Approximate values from a learned model for known or invented materials (not calculations):

At the ML-HSE06 level, B10H17NO [No. 2] shows a predicted band gap of 5.90 eV.
At the ML-r2SCAN+rVV10 level, R-3m Ti5Al2C3(0001) on C2/c Ta6S(001) (remark: this method failed a lab check) shows a work of separation of 4.15 J/m².
According to ML-r2SCAN, amorphous Ta2O5-Nb2O5-ZrO2-La2O3 (molar ratio 53.4:13.8:27.6:5.2) (remark: a learned potential made the glass) has a static dielectric constant of 20.3.
At the ML-HSE06 level, C18H38N4O7 [No. 5] shows a predicted band gap of 6.43 eV.
According to ML-r2SCAN, Ga2Hf6Pt [No. 189] has a plasma frequency of 3.94 eV.
According to ML-r2SCAN, Na3AgTi2Te6 [P-1] has a mean electron mass of 1.97 electron masses.
At the ML-r2SCAN+rVV10 level, the (02-1) facet of Se20Ti19 [No. 1] shows a surface energy of 1.14 J/m².
At the ML-HSE06, on the structure from r2SCAN+U level, Ca15OsO16 [Im-3m] shows an electronic permittivity of 3.54.
At the ML-r2SCAN level, AgMg2Zn6 [No. 164] shows an energy of formation of -0.05 eV per atom.
According to ML-r2SCAN+rVV10, Ni(111) on ReB2(11−20) (rhenium diboride structure) (remark: this method failed a lab check) has a work of separation of 5.03 J/m².
At the ML-r2SCAN level, AuZn on InP(001) shows an interface energy of 0.59 J/m².
At the ML-r2SCAN+rVV10 with HSE06 band edges level, Pm-3m MgPd(110) on P42/mnm ZnF2(100) (remark: this method failed a lab check) shows an electron barrier of 0.97 eV.